Within ML-HSE06, Sb on Sn's site in BaSnO3 (space group Pm-3m) (remark: further charges may be stable) is found to have a transition level above valence band (+1/0) of 2.57 eV.
Within ML-r²SCAN+rVV10, tungsten(110)/zirconia(101) (tetragonal zirconia type) (remark: this method failed a lab check) is found to have a work of separation of 1.89 J/m².
Within ML-r2SCAN, the cesium zinc telluride Cs6ZnTe4 (space group P4_2/nmc, tetragonal) is found to have a mean lattice thermal conductivity with one isotope of each element at 300 K by the Boltzmann equation in r2SCAN of 0.40 W/(m K).
amorphous Al39Si36Ta19Y6 oxide was studied in an ML model of a learned potential, where its density equals 3.71 g/cm³.
Within ML-r2SCAN, Y6GeAs3S2 (space group C2/m, monoclinic) is found to have a plasma frequency of 3.63 eV.
An isolated Nb solute atom in Bi (space group R-3m, rhombohedral) was studied in ML-r²SCAN+rVV10, where its heat of solution from its element equals 2.59 eV.
a-SiO2-Ta2O5 (molar ratio 87:13) was studied in ML-r2SCAN (remark: a learned potential made the glass), where its static dielectric constant equals 5.68.
Within ML-HSE06 + SOC, the interface of indium phosphide with InxAl1−xAs (x = 0.3125) on GaAs(001) (remark: this method failed a lab check) is found to have a hole barrier from the first layer into the second of -0.07 eV.
Within ML-r2SCAN, the calcium lanthanum aluminum oxide CaLaAlO4 (space group I4mm, tetragonal) is found to have a static dielectric constant of 22.7.
A neutral nitrogen vacancy (V(N)) in sodium thorium zirconium nitride Na6ThZr2N6 (space group P-31m, trigonal) (N-rich) was studied in ML-r2SCAN, where its formation energy equals 2.88 eV.
Within ML-r2SCAN, a single Co ↔ Nb site swap in intermetallic Nb7Co (space group Im-3m, cubic) (charge: 0) is found to have an energy to exchange two nearby atoms of 0.38 eV.
Within ML-r²SCAN with HSE06 band edges, the interface between Ti3Pt5 and silicon(100), with N segregated at the interface (remark: this method failed a lab check) is found to have an electron barrier of 0.58 eV.
Within ML-r²SCAN+U, the barium indium oxide Ba2InO4 (space group P2_1/c, monoclinic) (remark: without LO-TO splitting) is found to have a highest zone-center phonon frequency of 691 cm⁻¹.
intermetallic Ta2NbMo8 (space group C2/m, monoclinic) was studied in ML-r2SCAN, where its resistivity at 300 K equals 6.6 μΩ cm.
Within ML-r²SCAN+rVV10, a-Bi2O3–K2O–Nb2O5 (67 mol% Bi2O3, 20 mol% K2O, 13 mol% Nb2O5) (remark: a learned potential made the glass) is found to have a Young's modulus of 37.9 GPa.
the platinum indium arsenide Pt7InAs2 (space group I4/mmm, tetragonal) was studied in ML-PBEsol, where its predicted band gap equals 0.00 eV.
K2SbB3O8 (space group P2_1/c, monoclinic) was studied in ML-HSE06, on the structure from r²SCAN+U, where its electronic permittivity equals 2.56.
Within an ML model of the study of a defect (r²SCAN, against HSE06's band edges), F on N's site in AlB2P2N (space group P3m1) (remark: further charges may be stable) is found to have a defect's formation energy in mid-gap, under the growth that favours it of 2.89 eV.
a-SiO2–B2O3–HfO2 (58.5 mol% SiO2, 17 mol% B2O3, 24.6 mol% HfO2) was studied in ML-r2SCAN (remark: a learned potential made the glass), where its static dielectric constant equals 5.61.
Within ML-r²SCAN+U, KPd2Os2O8 (space group Cmcm) is found to have a formation energy of -1.04 eV per atom.
Within ML-r²SCAN with HSE06's shift, a-SiO2–P2O5–CaO (64.8 mol% SiO2, 13.6 mol% P2O5, 21.6 mol% CaO) (remark: a learned potential made the glass; this method failed a lab check) is found to have a predicted Tauc gap of 7.23 eV.
Within ML-r²SCAN+rVV10, the (211) surface of Na2ZnSi5 (space group I-42d) is found to have an ionization potential of 3.82 eV.
Potassium vacancy (V(K)) diffusion in potassium silver antimonide K3Ag3Sb2 (space group R-3m, rhombohedral) (ion charge: 3, path: the easiest) was studied in ML-r²SCAN+rVV10 on a learned potential's paths, where its migration barrier equals 0.42 eV.
A (001)-oriented surface of lithium indium iodide Li3InI6 (space group C2, monoclinic) was studied in ML-r²SCAN+rVV10, where its surface energy equals 0.17 J/m².
Within ML-r²SCAN+rVV10, a-Al2O3–HfO2–SiO2 (29.9 mol% Al2O3, 37.7 mol% HfO2, 32.5 mol% SiO2) (remark: a learned potential made the glass) is found to have a density of 4.98 g/cm³.
Within an ML model of a dielectric-dependent hybrid + SOC, the interface of lead titanate with KxAg1−xTaO3 (x = 0.5) on KTa0.25Nb0.75O3(001) (remark: this method failed a lab check) is found to have a hole barrier from the first layer into the second of 0.90 eV.
Within ML-r2SCAN, Fe62B18Co16Ta4 metallic glass (remark: a learned potential made the glass) is found to have a density of 8.22 g/cm³.
Be2Si2As3P (space group C2, monoclinic) was studied in ML-r²SCANh, where its electronic permittivity equals 9.0.
Within ML-r²SCAN+rVV10, the potassium thorium tin telluride K2ThSnTe4 (space group P2/m, monoclinic) is found to have a mean lattice thermal conductivity with one isotope of each element at 300 K by the Boltzmann equation in r2SCAN of 1.01 W/(m K).
Zirconium at the lanthanum position (Zr(La)) in lanthanum tungsten oxide La2WO6 (space group Ccce, orthorhombic) (in the growth that favours it most) was studied in ML-r²SCAN with HSE06 band edges (remark: further charges may be stable), where its formation energy with Fermi level in mid gap equals -0.27 eV.
Within ML-HSE06, the zinc copper oxide Zn2CuO3 (space group Immm, orthorhombic) is found to have an electronic permittivity of 4.89.
K0.5Na0.5TaO3/KTaO3 on AgNbO3(001) was studied in an ML model of a dielectric-dependent hybrid + SOC (remark: this method failed a lab check), where its electron barrier from the first layer into the second equals -0.18 eV.